formula & functional & remark & static dielectric constant \\
\hline
amorphous Zr–Se–S (16 at.% Zr, 48 at.% Se and 36 at.% S) & ML-DFT-r2SCAN & a learned potential made the glass & 10.9 \\
amorphous BaHfO$_{x}$ (Ba:Hf = 57:43) & ML-DFT-r2SCAN & a learned potential made the glass & 15.4 \\
amorphous As30Ge5Ba40Sb25 & ML-DFT-r2SCAN & a learned potential made the glass & 21.5 \\
amorphous AlBSiCaO$_{x}$ (Al:B:Si:Ca = 27:25:24:24) & ML-DFT-r2SCAN & a learned potential made the glass & 6.97 \\
amorphous Sn63In21Mo16 oxide & ML-DFT-r2SCAN & a learned potential made the glass & 15.2 \\
amorphous Al59B28Cu13 oxide & ML-DFT-r2SCAN & a learned potential made the glass & 7.43 \\
amorphous Y-Ti-La-O-N (cation ratio Y:Ti:La = 77:13:10, N/(N+O) = 0.32) & ML-DFT-r2SCAN & a learned potential made the glass & 21.8 \\
amorphous Nb74Cu26 oxide & ML-DFT-r2SCAN & a learned potential made the glass & 22.7 \\